A fitted model's guesses:

We ran ML-r2SCAN+rVV10 with HSE06 band edges on Fm-3m Al(100) on F-43m GaP(110) (remark: this method failed a lab check) and found that its electron Schottky barrier is 1.1 eV.